{"compound": "P6/mmm TaB2(10-11) on Pnma Sn2S3(001)", "method": "ML-r2SCAN+rVV10 with HSE06 band edges", "remark": "this method failed a lab check", "barrier height ΦBn [eV]": 0.46}
{"compound": "SmGa(CO3)2", "space_group": "P212121", "method": "ML-r²SCAN", "rigidity modulus [GPa]": 36.9}
{"compound": "non-crystalline (P2O5)0.575(B2O3)0.311(MgO)0.113", "method": "ML-r2SCAN+rVV10", "remark": "a learned potential made the glass", "E_form [eV atom⁻¹]": -2.39}
{"compound": "amorphous SiO2/HfO2 gate stack with 75% Y–25% Al oxide dipole layer", "method": "ML-r²SCAN", "remark": "a learned potential made the glass; this method failed a lab check; the HfO2 is largely crystalline", "Vth change [V]": -0.288}